At the ML-DFT (r2SCAN) level, Sr2Li3Co3F4 (C2/m) shows a Drude plasma energy ħΩ_p of 1.80 eV.
At the ML-DFT (r2SCAN) level, YMgMnAgIr2 (Cmmm) shows a Drude plasma energy ħΩ_p of 3.09 eV.
According to ML-DFT (r2SCAN), Sr12B2SbPt3 (I4/mmm) has a Drude plasma energy ħΩ_p of 1.69 eV.
At the ML-DFT (r2SCAN) level, Ni5Pt6Sn (R3) shows a Drude plasma energy ħΩ_p of 3.73 eV.